| Crystal | Symmetry | Theory | Reflectance (550 nm) [%] |
|---|---|---|---|
| TaAl3In2CoAu3 | No. 115 | ML-r2SCAN | 53.7 |
| Mg2CuAl | No. 139 | ML-r2SCAN | 81.4 |
| ScIr6Au6 | No. 71 | ML-r2SCAN | 63.7 |
| YAl3 | I4/mmm | ML-r2SCAN | 60.0 |
| Ni2AuSc | No. 123 | ML-r2SCAN | 62.8 |
| PtAg | No. 221 | ML-r2SCAN | 58.9 |
| SrBiIr6Ru4 | No. 157 | ML-r2SCAN | 62.8 |
| Pd4PtZn5 | No. 123 | ML-r2SCAN | 54.5 |
| Ba3La2BiN2 | No. 146 | ML-r²SCAN+rVV10 | 29.9 |
| Sr3Rh2LaO9 | No. 164 | ML-r²SCAN+U | 21.5 |
| Y2GdO | No. 166 | ML-r2SCAN | 49.4 |
| half-Heusler MnPtBi | - | ML-r2SCAN | 42.4 |
| Ti6Co10B5W4 | P-62m | ML-r2SCAN | 56.9 |
| Mn9Nb2W41 | Imma | ML-r2SCAN | 56.2 |
| Sc5NbRu6 | No. 71 | ML-r2SCAN | 49.3 |
| Mg2Rh4InSn | No. 123 | ML-r2SCAN | 53.3 |
| NbPd2Pt2 | C2/m | ML-r2SCAN | 61.2 |
| Y3PtAg2In3 | No. 189 | ML-r2SCAN | 50.7 |
| Ce5Hf2CrO14 | No. 115 | ML-r²SCAN+U | 15.3 |
| TiAuZn2 | No. 225 | ML-r2SCAN | 41.0 |
| TiNb2Ru | No. 40 | ML-r2SCAN | 64.4 |
| ScPdGaSn | No. 156 | ML-r2SCAN | 53.8 |
| ZrCuZnSn | Pmmm | ML-r2SCAN | 48.8 |
| Ni3AlGa4 | P4/mmm | ML-r2SCAN | 52.7 |